Note: every value here is a machine-learned estimate of the named method's result; none was calculated or measured. Some random noise has been added.

[ML-estimated r2SCAN meta-GGA] The impurity-modified work of separation for an interface holding 12.6 atoms of sulfur per square nanometre between Au(001) and MgO(001) (remark: not checked against measurements) is about 0.32 J m⁻².
The ML-estimated r2SCAN meta-GGA work of separation (relaxed, with the impurity staying on whichever surface gives the lower energy) for the Pt(001)/MgO(110) interface with hydrogen at 0.35 monolayer coverage (remark: not checked against measurements) is about 1.5 J m⁻².
Method: ML-estimated r2SCAN meta-GGA; property: relaxed work of separation; structure: a layer of Ir(001) on a substrate of Li$_2$SiO$_3$(100) with an amount of aluminum equivalent to 0.80 ML sandwiched between them (remark: not checked against measurements); value: 0.7 J m⁻².
ML-estimated r2SCAN meta-GGA predicts the work of separation after relaxation for the W(110)/baddeleyite-type HfO$_2$(001) junction incorporating 4.4 atoms of nitrogen per square nanometre (remark: not checked against measurements) to be about 1.5 J m⁻².
Evaluating the work of adhesion (energy per area to part the interface into relaxed surfaces, leaving the impurity where the energy is lower) for Au(111)/TiO2-terminated SrTiO$_3$(001) with an amount of nitrogen equivalent to 0.17 ML between film and substrate (remark: not checked against measurements) with ML-estimated r2SCAN meta-GGA gives about 0.4 J m⁻².
Entry for a film of Sb(0001) on C54-type TiSi$_2$(001) with 11.7 atoms/nm² of nitrogen at the interface (remark: not checked against measurements): ML-estimated r2SCAN meta-GGA relaxed work of separation = 0.00 J m⁻².
For the relaxed work of separation (cost per unit area of detaching the film, with the impurity on the more favourable face) of a film of Tl(0001) on Ti-terminated Ti$_2$AlC(0001) with chlorine at a dose of 6.9e14 cm^-2 at the interface (remark: not checked against measurements), ML-estimated r2SCAN meta-GGA yields 0.16 J m⁻².
For a system consisting of Ta(110) bonded to Ti-terminated Ti$_2$AlN(0001) with a sheet density of 6.5e14 oxygen atoms per cm² in between (remark: not checked against measurements), the ML-estimated r2SCAN meta-GGA relaxed work of adhesion is 3.60 J m⁻².
